Machine-learning estimates, not calculations

With ML-HSE06, we obtain for the Be_In-V_Zn pair in InGaZnO4 in P2/m (an ordered alloy) an energy gain upon Be_In(-1) + v_Zn(+1) → Be_In–v_Zn(0) of 0.75 eV.
With ML-estimated HSE06, we obtain for a nearest-neighbor pair of a Re atom occupying an In site and F replacing a P atom in zinc-blende InP in F-43m a defect-pair binding energy for F_P(0) + Re_In(0) → F_P–Re_In(0) of 0.86 eV.
With ML-HSE06, we obtain for aluminum in place of one silicon atom paired with fluorine replacing a silicon atom in 4H-SiC in P63mc a binding energy (positive if they attract) (Al_Si(-1) + F_Si(+1) → Al_Si–F_Si(0)) of 0.89 eV.
Calculations on the H interstitial and a single Mn atom replacing Sn on neighbouring sites in α-SnO with estimated HSE06 yield a binding energy (positive if they attract) (between neutral defects) of 0.69 eV.
Calculations on interstitial nickel beside scandium substituting for strontium in tetragonal SrTiO3 with ML-predicted HSE06 yield an energy gain upon Sc_Sr(0) + Ni_i(0) → Sc_Sr–Ni_i(0) of 0.33 eV.
With ML-estimated HSE06, we obtain for the first-neighbour pair formed by Cd occupying one Ga site and La occupying one Ga site in wurtzite GaN a binding energy (positive if they attract) (between neutral defects) of 0.33 eV.
With ML-predicted HSE06, we obtain for a nearest-neighbor pair of a V_O vacancy and substitutional O on the Hf sublattice in monoclinic HfO2 a pair binding energy for a Fermi level at the host's own trapped hole's level of 0.03 eV.
With estimated HSE06, we obtain for a single Lu atom replacing Hf and substitutional Si on the O site on neighbouring sites in HfZrO4 in Pc (an ordered alloy) an energy released by the reaction Lu_Hf(-1) + Si_O(+2) → Lu_Hf–Si_O(+1) of 0.67 eV.